formula  space group  case  functional  impurity solution energy relative to its pure element [eV]
In  I4/mmm  dilute Al solute  ML-DFT-r2SCAN  0.55